Surrogate-model predictions

| Crystal | Theory | Remark | Result |
|---|---|---|---|
| tetragonal Mo2B(001)/cubic NaCl(100) | ML-predicted r2SCAN+rVV10 | this method failed a lab check: work of separation | separation work 0.53 J/m^2 |
| interface between NiAl(110) and ReO3(110) | ML-predicted r2SCAN+rVV10 | this method has passed no lab check, and failed one on pairs that react | ideal work of separation (W_sep) 1.22 J/m^2 |
| interface between Al3Sc(111) and N-terminated Ti3AlN(001) | ML-predicted r2SCAN+rVV10 | this method has passed no lab check, and failed one on pairs that react | ideal work of separation (W_sep) 2.46 J/m^2 |
| hexagonal Hf2S(0001)/cubic Si(111) | ML-predicted r2SCAN+rVV10 | this method failed a lab check: work of separation | separation work 3.65 J/m^2 |
| CuAu(101) on ZnTiO3(10−14) (ilmenite structure) | ML-predicted r2SCAN+rVV10 | this method failed a lab check: a work of adhesion's change between two substrates | ideal work of separation (W_sep) 1.02 J/m^2 |
| cubic ZrIr3(100)/A15 Cr3Si(100) | ML-predicted r2SCAN+rVV10 | - | separation work 5.31 J/m^2 |
| tetragonal CuMnAs(001)/trigonal PtSe2(0001) | ML-predicted r2SCAN+rVV10 | - | separation work 1.4 J/m^2 |
| R-3 Mo3Te4(10-11) on Fm-3m ThN(110) | ML-predicted r2SCAN+rVV10 | - | separation work 1.73 J/m^2 |
| P21/c Co2Al9(101) on I-4 Zr3Te(101) | ML-predicted r2SCAN+rVV10 | - | separation work 2.69 J/m^2 |
| Cmmm Ta5B6(010) on I4/mcm Mo5Si3(100) | ML-predicted r2SCAN+rVV10 | - | separation work 4.9 J/m^2 |
| tetragonal CoGa3(111)/cubic TbHg(111) | ML-predicted r2SCAN+rVV10 | - | separation work 2.65 J/m^2 |
| Tl(0001) on SnO(001) (litharge structure) | ML-predicted r2SCAN+rVV10 | this method failed a lab check: a work of adhesion's change between two substrates | ideal work of separation (W_sep) 0.4 J/m^2 |
| hexagonal Ru(10-11)/trigonal BeF2(10-10) | ML-predicted r2SCAN+rVV10 | this method failed a lab check: work of separation | separation work 0.63 J/m^2 |
| P4/mmm MnIr(101) on F-43m AgI(100) | ML-predicted r2SCAN+rVV10 | this method failed a lab check: work of separation | separation work 1.24 J/m^2 |
| hexagonal LaZn5(11-21)/marcasite-type OsSb2(010) | ML-predicted r2SCAN+rVV10 | this method failed a lab check: work of separation | separation work 1.78 J/m^2 |
| Pm-3m LaZn(100) on P63/mmc Er(0001) | ML-predicted r2SCAN+rVV10 | - | separation work 2.45 J/m^2 |
| L12 NbRh3(111)/trigonal La2O2Se(0001) | ML-predicted r2SCAN+rVV10 | this method failed a lab check: work of separation | separation work 1.68 J/m^2 |
| P-3m1 TiSe2(0001) on Pm-3m MgAu(110) | ML-predicted r2SCAN+rVV10 | - | separation work 1.01 J/m^2 |
| orthorhombic HfTe5(010)/tetragonal TaAs(103) | ML-predicted r2SCAN+rVV10 | - | separation work 0.42 J/m^2 |
| CsCl-type PrCd(111)/cubic Ir(100) | ML-predicted r2SCAN+rVV10 | - | separation work 4.16 J/m^2 |
| α-ZnAl2S4(100)/rhombohedral BaTiF6(10-10) | ML-predicted r2SCAN+rVV10 | - | separation work 0.6 J/m^2 |
| tetragonal HfSiS(001)/rhombohedral MnTiO3(10-14) | ML-predicted r2SCAN+rVV10 | this method failed a lab check: work of separation | separation work 0.56 J/m^2 |
| cubic Laves phase YPt2(111)/hexagonal CaIn2P2(0001) | ML-predicted r2SCAN+rVV10 | this method failed a lab check: work of separation | separation work 2.47 J/m^2 |
| trigonal Ni2In3(01-11)/cubic TiN(100) | ML-predicted r2SCAN+rVV10 | - | separation work 1.66 J/m^2 |